formula & symmetry & system & method & γ$_{surf}$ [J m⁻²] \\
\hline
FeCo$_{3}$B$_{2}$ & Fmm2 & (102) surface & ML-r2SCAN & 2.76 \\